{"formula": "K5Hg2H5Pt2I12", "sg": "Cm", "xc": "ML-r2SCAN", "r2SCAN high-frequency relative permittivity": 4.4}
{"formula": "Na₃Cd(CO₃)₂F", "sg": "Cm, No. 8", "xc": "ML-r2SCAN", "electronic dielectric constant": 2.4}
{"formula": "Ca₂SeS", "sg": "Pmmn, No. 59", "xc": "ML-r2SCAN", "r2SCAN high-frequency relative permittivity": 4.9}
{"formula": "AgB₂AsSe₂", "sg": "I4̄m2, No. 119", "xc": "ML-HSE06", "electronic dielectric constant": 8}
{"formula": "V(TeO3)F", "sg": "P21/m", "xc": "ML-r2SCAN", "electronic dielectric constant": 4.6}
{"formula": "Rb₂CrCl₅", "sg": "Pnnm, No. 58", "xc": "ML-HSE06", "electronic dielectric constant": 2.8}
{"formula": "ZnTi(SeO₄)₃", "sg": "P2₁/m, No. 11", "xc": "ML-r2SCAN", "electronic dielectric constant": 3.5}
{"formula": "scandium tantalate", "sg": "P2/c, No. 13", "xc": "ML-r2SCAN", "r2SCAN high-frequency relative permittivity": 4.6}
{"formula": "MgZrN₂", "sg": "P3m1, No. 156", "xc": "ML-HSE06", "electronic dielectric constant": 6.1}
{"formula": "MgZn₃TeS₃", "sg": "P3m1, No. 156", "xc": "ML-r2SCAN and r2SCAN+rVV10", "electronic dielectric constant": 5.5}
{"formula": "SrPbZn2F8", "sg": "I-4", "xc": "ML-r2SCAN and r2SCAN+rVV10", "electronic dielectric constant": 2.6}
{"formula": "Y₄BiOsCl₇", "sg": "C2/m, No. 12", "xc": "ML-HSE06", "electronic dielectric constant": 5.4}
{"formula": "K₂TcH₉", "sg": "P6̄2m, No. 189", "xc": "ML-HSE06", "electronic dielectric constant": 2.7}
{"formula": "RbGaSe₂", "sg": "R3̄c, No. 167", "xc": "ML-r2SCAN and r2SCAN+rVV10", "electronic dielectric constant": 4.3}
{"formula": "BiTeO₄", "sg": "Cc, No. 9", "xc": "ML-r2SCAN", "r2SCAN high-frequency relative permittivity": 5.2}
{"formula": "Na₅SbS₄Br₂", "sg": "Amm2, No. 38", "xc": "ML-HSE06", "electronic dielectric constant": 3.4}